Calculated results with some random noise added

Task: estimate the approximate HSE06 result for Sb at a Si site next to a Si interstitial in silicon (remark: the host may rearrange around Sb_Si–Si_i(-1)).
Answer: position of the 0/-1 level above the VBM 1.36 eV

Q: What does approximate HSE06 give for the S-on-O substitution immediately neighbouring one Ti atom in place of a host Hf atom in monoclinic HfO2 (P21/c)?
A: The +2/0 level, VBM-referenced is 2.43 eV.

Q: What does approximate HSE06 give for substitutional N on the O site paired with an interstitial F atom at nearest-neighbour distance in monoclinic ZrO2 (remark: N_O–F_i(+4) can rearrange into a lower defect; the host may rearrange around N_O–F_i(+4); N_O–F_i(+3) can rearrange into a lower defect; the host may rearrange around N_O–F_i(+3); N_O–F_i can rearrange into a lower defect)?
A: The transition level above valence band (+4/+3) is 0.78 eV.

Q: What does approximate HSE06 give for Hf on Al's site next to N on O's site in θ-Al2O3 (remark: the host may rearrange around Hf_Al–N_O(+3))?
A: The transition level above valence band (+3/+2) is 0.18 eV.

Q: What does approximate HSE06 give for P in place of one Si atom in alpha-quartz SiO2 (P3221)?
A: The ε(+1/-1) above the valence band maximum is 6.1 eV.

Q: What does approximate HSE06 give for C on Si's site next to Hf on Si's site in β-Si3N4?
A: The E(+1/0) − E_VBM is 0.56 eV.

Task: estimate the approximate HSE06 result for phosphorus at a carbon site next to sulfur in place of one carbon atom in 4H-SiC (P63mc).
Answer: +1/0 thermodynamic level (from VBM) 3.03 eV

Q: What does approximate HSE06 give for Na on Mg's site next to a vacancy of Mg in rock-salt MgO?
A: The ε(+1/0) − E_V is 0.14 eV.

Task: estimate the approximate HSE06 result for one Y atom in place of a host Al atom as a nearest neighbour of Hf at a site normally held by Al in wurtzite AlN.
Answer: thermodynamic charge transition level (0/-1) from the valence band 5.24 eV

Task: estimate the approximate HSE06 result for the In_Ga-Mg_Ga pair in wurtzite GaN (P63mc) (remark: a level of In_Ga–Mg_Ga(0) may be missing).
Answer: transition level above valence band (0/-1) 0.23 eV

Q: What does approximate HSE06 give for F on O's site next to Ga on Hf's site in HfZrO4 (Pc) (an ordered alloy) (remark: the host may rearrange around F_O–Ga_Hf(-2))?
A: The thermodynamic 0/-2 level above the valence band is 4.76 eV.